Predictions of a model fitted to DFT for possibly hypothetical materials (not simulated directly).

Formula & Space group & System & Functional & Result \\
\hline
triclinic Cs4BeAl3Ti3O12(PO4) & P1 & - & ML-r2SCAN & calculated density 3.51 g/cm³ \\
SrO & P42/mmc & (201) surface, from the bulk band edges & ML-r2SCAN & electron affinity 0.22 eV \\
MoIr2O7 & Pmm2 & - & ML-r2SCAN+rVV10 & total magnetic moment per atom 0.001 μB/atom \\
tetragonal CaPt12 & I4/mmm & - & ML-r2SCAN & spectral reflectance R(λ) at 650 nm 71.1 % \\